Estimates, from a fitted model

For each compound: ML-estimated formation enthalpy [eV/atom]; ML-estimated heat conductivity [W m⁻¹ K⁻¹]
S3P2 | -0.25 2.9
Sn2FeBr7 | -0.79 0.55
CoRuO3 | -1.22 8
SmI | -1.25 1.2
Cs8Fe2NCl11 | -1.82 0.60
W6Br2O11 | -1.82 9
NiF2(H2O)6 | -1.21 2.0
TeRh2O6 | -1.04 17
W0.8Ti0.2Cl6 | -1.03 1.1
CeTe2O8 | -1.79 3.8
NdTeI | -1.66 1.1
La6SeO12 | -3.28 2.5
Tl2S3 | -0.24 0.74
AgMg2PO4 (Pbam) | -2.45 2.7
Tb(LaO2)3 | -3.76 2.9
GeCu2 (Fd-3m) | -0.03 56
B2GeO5 | -2.42 9
Se2VAl | -0.91 3.5
Rb2MgBr4 | -1.99 0.8
Y2HgO4 (C2/m) | -2.97 3.3
Ni3F8 (P21) | -1.91 3.6
AsFO3Ti | -2.48 1.7
Na2H2CrO5 | -1.63 2.2
LiPrF4 | -4.03 3.7